All results below come from a machine-learned surrogate that estimates what the named method would give; none is a calculation or measurement. Some random noise has been added.

ML-r2SCAN+rVV10 puts the relaxed interfacial work of separation for In(101) on B-ended TaB2(0001) (aluminium diboride structure) with C at 0.25 monolayer coverage trapped beneath the film (remark: this method has passed no lab check, and failed one on pairs that react) at 2.1 J/m2.
[ML-r2SCAN] The relaxed separation work (lower of the values for leaving the impurity on the film or on the substrate) for Ru(0001) in contact with OsO2(110) (rutile structure) across an interface containing Cl impurities at 8.3e14 cm⁻² (remark: not checked against measurements) is 0.4 J/m².
The table lists the ML-r2SCAN+rVV10 impurity-modified work of separation for the V(110)/rutile-type TiO2(100) stack with 2/3 ML of Si between the layers (remark: this method failed a lab check: a work of adhesion's change between two substrates) as about 1.2 J/m2.
The predicted relaxed adhesion energy (work per area to split the interface, minimized over which surface keeps the impurity) for Cu(111) on B-ended rhenium diboride-type ReB2(0001) with 0.56 ML of O where the two meet (remark: this method has passed no lab check, and failed one on pairs that react), using ML-r2SCAN+rVV10, is 0.7 J/m2.
For the Sn(100)/Co-ended CoSi(111) (FeSi structure) interface after the addition of Zr impurities at 5.3e14 cm⁻² (remark: not checked against measurements), we find the ML-r2SCAN work of separation after relaxation to be about 2.0 J/m2.
Within the ML-r2SCAN+rVV10 approximation, the work of separation for a layer of Mo(110) on a substrate of B-ended TiB2(0001) (aluminium diboride structure) with N at a coverage of 0.83 ML sandwiched between them (remark: this method has passed no lab check, and failed one on pairs that react) takes the value 2.53 J/m2.
Method: ML-r2SCAN+rVV10; property: interfacial work of separation (both surfaces relaxed, impurity retained by the one that binds it more strongly); structure: the Co(0001)-on-Sn-ended orthorhombic perovskite-type SrSnO3(010) interface carrying an amount of N equivalent to 0.20 ML (remark: this method failed a lab check: a work of adhesion's change between two substrates); value: 1.3 J/m2.
With ML-r2SCAN+rVV10, the work of separation (relaxed, with the impurity staying on whichever surface gives the lower energy) for a film of Au(111) on Ti-ended TiB2(0001) (aluminium diboride structure) with an amount of Al equivalent to 1.00 ML at the interface (remark: this method has passed no lab check, and failed one on pairs that react) is 3.1 J/m².
The ML-r2SCAN number for the relaxed separation work (lower of the values for leaving the impurity on the film or on the substrate) of Cu(111) on B-ended NbB2(0001) (aluminium diboride structure) with Zr at an areal density of 12.0 nm^-2 between them (remark: not checked against measurements) is about 3.7 J/m².
Evaluating the impurity-modified work of separation for the interface between Al3Sc(111) and TaSi2(0001) (C40 structure) containing a sheet density of 1.0e15 Cl atoms per cm² (remark: not checked against measurements) with ML-r2SCAN gives 0.8 J/m².
We consider Sb(0001) bonded to wurtzite-type AlN(11-20) with an amount of Cl equivalent to 1.14 ML in between (remark: this method failed its lab check), for which the ML-r2SCAN+rVV10 relaxed work of adhesion is 0.5 J/m2.
The predicted relaxed work of separation (impurity left on the energetically preferred surface) for the Au(001)/rutile-type IrO2(110) interface after the addition of 7.5 H atoms per square nanometre (remark: not checked against measurements), using ML-r2SCAN, is 0.47 J/m².
Note on TiN(001) in contact with C-ended W2C(110) (ζ-Fe2N structure) across an interface containing F at a coverage of 1/2 ML (remark: this method has passed no lab check, and failed one on pairs that react): relaxed interfacial work of separation with ML-r2SCAN+rVV10 is 2.09 J/m2.
Within the ML-r2SCAN approximation, the relaxed work of separation for the Nb(110)/BaO-ended cubic perovskite-type BaTiO3(001) junction incorporating 9.5 atoms of N per square nanometre (remark: not checked against measurements) takes the value about 1.2 J/m2.
When the Os(0001)/CaF2(111) (fluorite structure) stack with N at a coverage of 0.62 ML between the layers (remark: not checked against measurements) is treated with ML-r2SCAN, the separation energy per unit area (after relaxation, impurity kept on the side that minimizes the energy) is 0.0 J/m².
This section concerns the Sb(0001)/Ti-ended Ti2SnC(0001) (211 MAX structure) interface after the addition of F impurities at 5.8e14 cm⁻² (remark: this method has passed no lab check, and failed one on pairs that react), whose relaxed separation energy per unit area in ML-r2SCAN+rVV10 is 0.99 J/m2.
